Machine-learning estimates for real and hypothetical materials (not first-principles results).

[ML-r2SCAN] Na2Mo3Te4 (space group Pm-3m): predicted band gap = 0.44 eV
[ML-r2SCAN+rVV10 with HSE06 band edges] ZnGa2O4 (001) (spinel structure)–NiAl (110) interface: electron barrier = 0.59 eV
[ML-r2SCAN+rVV10 with HSE06 band edges] VTe2/single-layer α-In2Se3 (tetrahedral In down) junction (remark: this method failed a lab check): electron barrier = 0.87 eV
[ML-r2SCAN] Hf2ON2 (space group Ibca, orthorhombic): hole mass = 1.00 m_e
[ML-r2SCAN] TiGa5Sn3Pd12Pb (space group P4/mmm, tetragonal): shear modulus = 30.1 GPa
[ML-r2SCAN] Ti3RhPtIn3 (space group P312, trigonal): shear modulus = 56 GPa
[ML-r2SCAN] amorphous Ta0.66Bi0.21B0.13 (remark: a learned potential made the glass): formation energy = 0.14 eV/atom
[ML-r2SCAN with HSE06's shift] amorphous Si62Co21Zr17 oxynitride with 9% N (remark: a learned potential made the glass; this method failed a lab check): predicted Tauc gap = 4.77 eV
[ML-r2SCAN] CrBeC2 (space group I-42d, tetragonal): plasma frequency = 2.31 eV
[ML-r2SCAN+rVV10 with HSE06 band edges] film of GaN (10-10) (P6_3mc) on CsO (010) (Immm): valence offset (film less substrate) = -1.07 eV
[ML-r2SCAN+rVV10 with HSE06 band edges] monolayer WSi2N4 on TiTe2 (remark: this method failed a lab check): electron barrier = 2.00 eV
[ML-r2SCAN+rVV10] amorphous Hf0.63Al0.31P0.06O1.88 (remark: a learned potential made the glass): density = 7.43 g/cm³
[ML-r2SCAN] CrTa2Fe8Al (space group P3m1, trigonal): plasma frequency = 2.31 eV
[ML-r2SCAN+rVV10 with HSE06 band edges] P-1 In4Sn3O12(001) on P-3m1 MgBr2(0001): valence offset (film less substrate) = -0.09 eV
[ML-r2SCAN] Cs3Zr4Cu3Si7Pt4 (001) surface (space group I-4m2, tetragonal): work function = 1.43 eV
[ML-r2SCAN] Yb3Ga8 (space group Immm, orthorhombic) (remark: without LO-TO splitting): top optical phonon = 240 cm⁻¹
[ML-r2SCAN+U] RbTiF4 (space group Cm, monoclinic): mean electron mass = 14.8 electron masses
[ML-r2SCAN] Al9TlSc2 (space group P4/mmm, tetragonal): energy of formation = -0.21 eV per atom
[ML-r2SCAN with HSE06 band edges] HfB2O5 (space group P3_121, trigonal), substitutional N on the O site (N_O), growth conditions giving the lowest defect formation energy (remark: further charges may be stable): formation energy with Fermi level in mid gap = 1.86 eV
[ML-r2SCAN with HSE06's shift] amorphous Te0.52Se0.48 (remark: a learned potential made the glass; this method failed a lab check): predicted Tauc gap = 0.71 eV
[ML-r2SCAN+rVV10 with HSE06 band edges] Ti2O (0001) (P-3m1) deposited on AlInAs2 (112) (P-4m2) [zincblende (110)] (remark: this method failed a lab check): electron barrier = 0.40 eV
[ML-r2SCAN on a learned potential's paths] TiCrBi (space group Pnma, orthorhombic), Cr vacancy (Va_Cr) diffusion, path: the easiest: migration barrier = 1.07 eV
[ML-HSE06] LuGaTe2 (space group P3m1, trigonal), substitutional Br on the Te site (Br_Te) (remark: further charges may be stable): transition level above valence band (+1/0) = 0.64 eV
[ML-r2SCAN with HSE06's shift] amorphous Zr0.83Bi0.17O1.92 (remark: a learned potential made the glass; this method failed a lab check): predicted Tauc gap = 4.29 eV
[ML-r2SCAN] Nb2Mg (space group Fd-3m, cubic), neutral vacant Mg site (Va_Mg), Mg-rich conditions: defect formation energy = 2.40 eV
[ML-HSE06] RbOH (21-30) surface (space group P-6m2, hexagonal), from the bulk band edges: ionization potential = 4.62 eV
[ML-r2SCAN] BaY6Bi2Se15 (space group Cmc21): predicted band gap = 0.74 eV
[ML-r2SCAN+rVV10 with HSE06 band edges] CsAg5Te3 (space group P4_2/mnm, tetragonal), H interstitial (H_i) (remark: further charges may be stable): transition level above valence band (+1/0) = 0.45 eV
[ML-r2SCAN+rVV10] Tl2GeS3 (space group P2_1/c, monoclinic), temperature: 300: mean lattice thermal conductivity with one isotope of each element at 300 K by the Boltzmann equation in r2SCAN = 0.40 W/(m K)
[ML-r2SCAN] Ta6B5S6 (space group P31m): energy of formation = -0.97 eV per atom
[ML-r2SCAN] Nb9Fe4Co8 (space group C2/m, monoclinic): plasma frequency = 2.14 eV
[ML-r2SCAN+rVV10] C4H8N6 (space group P2_1/c, monoclinic): energy of formation = -0.02 eV per atom